Learned estimates of DFT results:

ML-r²SCAN with HSE06's shift run on amorphous Ca55Si45 oxynitride with 67% N (remark: a learned potential made the glass; this method failed a lab check) finished: predicted Tauc-plot optical bandgap = 3.99 eV
ML-r²SCAN with HSE06's shift run on glassy (Al2O3)0.504(BaO)0.347(B2O3)0.149 (remark: a learned potential made the glass; this method failed a lab check) finished: predicted Tauc-plot optical bandgap = 5.80 eV
ML-r²SCAN with HSE06's shift run on glassy (Ga2O3)0.311(SiO2)0.519(B2O3)0.17 (remark: a learned potential made the glass; this method failed a lab check) finished: predicted Tauc-plot optical bandgap = 4.82 eV
ML-r²SCAN with HSE06's shift run on glassy (B2O3)0.379(Ga2O3)0.345(WO3)0.276 (remark: a learned potential made the glass; this method failed a lab check) finished: predicted Tauc-plot optical bandgap = 4.59 eV
ML-r²SCAN with HSE06's shift run on glassy SiO2–SnO2–TiO2 (61 mol% SiO2, 27 mol% SnO2, 12 mol% TiO2) (remark: a learned potential made the glass; this method failed a lab check) finished: predicted Tauc-plot optical bandgap = 4.41 eV
ML-r²SCAN with HSE06's shift run on amorphous P7Te87Se6 (remark: a learned potential made the glass; this method failed a lab check) finished: predicted Tauc-plot optical bandgap = 0.47 eV
ML-r²SCAN with HSE06's shift run on glassy Nb2O5–La2O3–Ta2O5 (91 mol% Nb2O5, 5 mol% La2O3, 4 mol% Ta2O5) (remark: a learned potential made the glass; this method failed a lab check) finished: predicted Tauc-plot optical bandgap = 4.17 eV
ML-r²SCAN with HSE06's shift run on amorphous La50Hf24Zr16Co10 oxide (remark: a learned potential made the glass; this method failed a lab check) finished: predicted Tauc-plot optical bandgap = 4.62 eV
ML-r²SCAN with HSE06's shift run on glassy (Nb2O5)0.44(WO3)0.507(Sc2O3)0.03(Ta2O5)0.022 (remark: a learned potential made the glass; this method failed a lab check) finished: predicted Tauc-plot optical bandgap = 4.06 eV
ML-r²SCAN with HSE06's shift run on glassy (MgO)0.56(TiO2)0.44 (remark: a learned potential made the glass; this method failed a lab check) finished: predicted Tauc-plot optical bandgap = 4.37 eV
ML-r²SCAN with HSE06's shift run on glassy Y2O3–Bi2O3 (83 mol% Y2O3, 17 mol% Bi2O3) (remark: a learned potential made the glass; this method failed a lab check) finished: predicted Tauc-plot optical bandgap = 3.77 eV
ML-r²SCAN with HSE06's shift run on glassy (WO3)0.639(B2O3)0.293(In2O3)0.068 (remark: a learned potential made the glass; this method failed a lab check) finished: predicted Tauc-plot optical bandgap = 4.28 eV
ML-r²SCAN with HSE06's shift run on glassy (GeO2)0.48(HfO2)0.26(WO3)0.26 (remark: a learned potential made the glass; this method failed a lab check) finished: predicted Tauc-plot optical bandgap = 4.44 eV
ML-r²SCAN with HSE06's shift run on glassy SiO2–B2O3–GeO2 (93.2 mol% SiO2, 4.7 mol% B2O3, 2.1 mol% GeO2) (remark: a learned potential made the glass; this method failed a lab check) finished: predicted Tauc-plot optical bandgap = 7.51 eV
ML-r²SCAN with HSE06's shift run on glassy Si0.79B0.21O0.45N0.96 (remark: a learned potential made the glass; this method failed a lab check) finished: predicted Tauc-plot optical bandgap = 4.73 eV
ML-r²SCAN with HSE06's shift run on glassy Si21Te38Se41 (at.%) (remark: a learned potential made the glass; this method failed a lab check) finished: predicted Tauc-plot optical bandgap = 1.12 eV